Predictions of a model fitted to DFT for possibly hypothetical materials (not calculations):

Formula  Theory  Interface energy [J/m²]
CoAl on ZnO(000-1)  ML-DFT (r2SCAN)  -1.9